- KCu₃Al₄Te₆ [C2/m]: ML-r2SCAN+rVV10 bulk modulus K 33.5 GPa
- NbIr3 on InAs(110): ML-DFT-r2SCAN interfacial energy 1.36 J/m²
- Sb₂Pt₃O₅F₁₂ [C2/m], O_Pt–Pt_O double antisite, charge: 0: ML-DFT-r2SCAN formation energy of a close antisite pair 5.03 eV
- junction between β-(InₓGa₁₋ₓ)₂O₃ (x = 0.125) and β-Al₁.₂₅In₀.₅Ga₀.₂₅O₃, (001) orientation, at the in-plane lattice constant of β-AlIn₀.₅Ga₀.₅O₃: an ML model of a dielectric-dependent hybrid + spin-orbit coupling (remark: this method failed a lab check) valence band offset of β-In₀.₂₅Ga₁.₇₅O₃ with respect to β-Al₁.₂₅In₀.₅Ga₀.₂₅O₃ 0.17 eV
- MgSrTe2 [Pmn21]: ML-r2SCAN and r2SCAN+rVV10 electronic contribution to the dielectric constant 5.33
- Li₃Ge₈ [P1̄], (11̄1) facet: ML-DFT-r2SCAN surface energy γ 0.78 J/m²
- La7Y2Ni2O12 [Pmmm], (010) surface: ML-DFT-r2SCAN work function 2.26 eV
- Ce₂MgO₂P₂ [P4₂/nmc], (104) facet: ML-r2SCAN+rVV10 ionization energy 4.14 eV
- amorphous Ge57Sb36Mg7 oxide: ML-r2SCAN+rVV10 (remark: a learned potential made the glass) mass density (ρ) 4.58 g/cm^3
- CoAl(110)/Mg-terminated KMgF₃(001): ML-r2SCAN+rVV10 with HSE06 band edges Schottky barrier height for electrons 4.51 eV
- SiAs₃ [Im3̄], neutral As vacancy, As-rich conditions: ML-DFT-r2SCAN E_form 1.54 eV
- melt-quenched amorphous Ge₁₈Ti₁₅.₃O₆₆.₇: ML-r2SCAN+rVV10 (remark: a learned potential made the glass) E_form -2.42 eV/atom